At the ML-r2SCAN+rVV10 level, an α-Tl (0001)/hexagonal TaSi₂ (0001) stack shows an interfacial contact potential of -0.64 eV.